Machine-learning estimates, not calculations

compound; functional; remark; work of separation [J/m²]
cubic HfW2(110)/tetragonal BaSrTi2O6(100) [perovskite (110)]; surrogate r2SCAN+rVV10; this method failed a lab check: work of separation; 2.72
B35 CoSn(10-10)/rhombohedral MgAl2Se4(0001); surrogate r2SCAN+rVV10; this method failed a lab check: work of separation; 0.51
tetragonal Hf5Te4(110)/antifluorite Rh2P(110); surrogate r2SCAN+rVV10; -; 2.04
3C-Ag(110)/B1 NdS(100); surrogate r2SCAN+rVV10; -; 1.31
Pb(111)–TaSi2(10−11) interface; surrogate r2SCAN+rVV10; this method has passed no lab check, and failed one on pairs that react; 1.48
cubic YPt3(110)/tetragonal TlInTe2(110); surrogate r2SCAN+rVV10; this method failed a lab check: work of separation; 2.45
orthorhombic NiSi(111)/orthorhombic CsS(101); surrogate r2SCAN+rVV10; this method failed a lab check: work of separation; 1.36
R-3m Bi2Te2S(0001) on R-3m RbNdS2(10-11); surrogate r2SCAN+rVV10; -; 0.21
cubic LaMg(111)/hexagonal ZrB2(0001); surrogate r2SCAN+rVV10; -; 4.2
cubic SrTiO3(100)/tetragonal BaSrTi2O6(110) [perovskite (100)]; surrogate r2SCAN+rVV10; -; 2.93
CrB-type TaB(111)/cubic CdTe(111)B; surrogate r2SCAN+rVV10; this method failed a lab check: work of separation; 1.54
face-centered cubic Au(110)/orthorhombic ScAlO3(001); surrogate r2SCAN+rVV10; this method failed a lab check: work of separation; 1.01
tetragonal MoB(001)/tetragonal TiSb2(101); surrogate r2SCAN+rVV10; -; 2.45
P6/mmm TiB2(10-12) on P42/mnm GeO2(100); surrogate r2SCAN+rVV10; this method failed a lab check: work of separation; 2.34
P63/mmc Hf3Al3C5(0001) on Pnma PrScO3(100); surrogate r2SCAN+rVV10; this method failed a lab check: work of separation; 2.2
rhombohedral Ti5Al2C3(0001)/H-phase Ti2AlN(0001); surrogate r2SCAN+rVV10; -; 4.93